ML-r²SCAN predicts that the (230) surface of Li2CdSnSeS3 [Pc] has a surface energy γ of 0.42 J/m2.
ML-r²SCAN gives the (0001) facet of Bi5ZnPt10Te7 [No. 156] a surface energy γ of 0.17 J/m2.
ML-r²SCAN gives the (10-1) facet of ordered Hf0.75Zr0.25O2 [No. 3] a surface energy γ of 1.60 J/m2.
ML-r²SCAN+rVV10 predicts that the (110) facet of HfGe6Te4S4O3 [No. 122] has a surface energy γ of 0.37 J/m2.
ML-r²SCAN+rVV10 predicts that the (100) surface of MgGaBS4 [I-4] has a surface energy γ of 0.65 J/m2.
ML-r²SCAN+rVV10 gives the (110) facet of SrNiBi2 [No. 139] a surface energy γ of 0.68 J/m2.
ML-r²SCAN+rVV10 gives the (01-12) surface of Y3P2S [P-3m1] a surface energy γ of 0.93 J/m2.
ML-r²SCAN predicts that the (1-10) facet of Si3C4P [No. 2] has a surface energy γ of 2.19 J/m2.
ML-r²SCAN gives the (2-1-12) facet of NaBa7Ta16O48 [No. 162] a surface energy γ of 0.73 J/m2.
ML-r²SCAN gives the (100) facet of YbAg4O [No. 23] a surface energy γ of 0.94 J/m2.
ML-r²SCAN+rVV10 gives the (10-11) facet of CsK2TlAt4 [No. 166] a surface energy γ of 0.22 J/m2.
ML-r²SCAN predicts that the (111) surface of Ti4RhIr [P4/mmm] has a surface energy γ of 2.45 J/m2.
ML-r²SCAN gives the (011) facet of lanthanum dioxymonocyanamide [No. 71] a surface energy γ of 0.70 J/m2.
ML-r²SCAN gives the (001) facet of Sr2ZnB6O12 [No. 2] a surface energy γ of 0.43 J/m2.
ML-r²SCAN predicts that the (010) facet of Nb4Ru5Pt [No. 12] has a surface energy γ of 2.48 J/m2.
ML-r²SCAN predicts that the (01-13) surface of Sc3Sb2Te [P-3m1] has a surface energy γ of 0.67 J/m2.